Learned estimates of DFT results for real and hypothetical materials

TaTe2Cl6 (space group P-1); ML-r2SCAN+rVV10; hole mass 2.8 m_e
CaGeSe2 (space group Pm); ML-r2SCAN meta-GGA; hole mass 0.4 m_e
InErNa6Br12 (space group P21/c); ML-r2SCAN+rVV10; hole mass 7 m_e
Ni2CaF6 (space group P-31m); ML-r2SCAN meta-GGA; hole mass 18 m_e
Ba3GeS4 (space group Pm-3m); ML-r2SCAN+rVV10; hole mass 0.29 m_e
Tl6Pb2I5Cl5 (space group P-1); ML-r2SCAN+rVV10; hole mass 0.9 m_e
RbNaThCl6 (space group P-31c); ML-r2SCAN+rVV10; hole mass 17 m_e
PuAc2K3S6 (space group P21); ML-r2SCAN+rVV10; hole mass 12 m_e
V3NbCaO11 (space group P-31c); ML-r2SCAN meta-GGA; hole mass 5 m_e
Ni(NO3)2 (space group R3c); ML-r2SCAN meta-GGA; hole mass 6 m_e
InSbSi2Se6 (space group P-31c); ML-r2SCAN+rVV10; hole mass 1.1 m_e
PdCs2As2 (space group Cmcm); ML-r2SCAN+rVV10; hole mass 1.2 m_e
Fe2V3Nb2O9F11 (space group P21/m); ML-r2SCAN+U; hole mass 22 m_e
W6In2Er3K3O27 (space group P21/c); ML-r2SCAN meta-GGA; hole mass 13 m_e
Ge19H17ClO (space group P21); ML-r2SCAN+rVV10; hole mass 1.3 m_e
Al2BeI8 (space group P2/c); ML-r2SCAN+rVV10; hole mass 3 m_e
K3Nd(N2O4)3·3H2O (space group P-1); ML-r2SCAN+rVV10; hole mass 26 m_e
Al2Sc6Ho3Rb3P6O33 (space group P-1); ML-r2SCAN+rVV10; hole mass 15 m_e
Co3H8C2Se2O10 (space group P1); ML-r2SCAN+rVV10; hole mass 14 m_e
TaSrSbO6 (space group P2); ML-r2SCAN meta-GGA; hole mass 7 m_e
YLaTeSeF2 (space group P1); ML-r2SCAN+rVV10; hole mass 0.7 m_e
ThCe4O10 (space group I4/m); ML-r2SCAN meta-GGA; hole mass 2.0 m_e
In6Si4SeF26 (space group Fmmm); ML-r2SCAN+rVV10; hole mass 4 m_e
TiAg2CaF8 (space group P2/m); ML-r2SCAN meta-GGA; hole mass 8 m_e
Al4InLiSe8 (space group F-43m); ML-r2SCAN meta-GGA; hole mass 1.1 m_e
ordered Ba1.5Ca0.5LaNbO6 (space group P63/mmc); ML-r2SCAN meta-GGA; hole mass 2.8 m_e
Mg(N3)2 (space group Fddd); ML-HSE06 with spin-orbit coupling where it matters, averaged at 300 K, over all directions; mean hole mass in HSE06 3 mₑ
CoMgNa2B3H12 (space group Pmmn); ML-r2SCAN+rVV10; hole mass 5 m_e
MoCsS2 (space group C2/c); ML-r2SCAN+rVV10; hole mass 2.2 m_e
Ga8Sn2Te7S7 (space group P422); ML-r2SCAN+rVV10; hole mass 1.5 m_e
BaRbFrGeCl6 (space group R3c); ML-r2SCAN+rVV10; hole mass 1.3 m_e
PdCaMgO3 (space group C2/m); ML-r2SCAN meta-GGA; hole mass 2.1 m_e